Values estimated by a neural network for materials that may not exist.

With ML-r2SCAN+rVV10, we obtain for non-crystalline (B$_{2}$O$_{3}$)$_{0.387}$(Y$_{2}$O$_{3}$)$_{0.176}$(ZrO$_{2}$)$_{0.319}$(P$_{2}$O$_{5}$)$_{0.118}$ (remark: a learned potential made the glass) a formation energy relative to the pure elements of -3.07 eV/atom.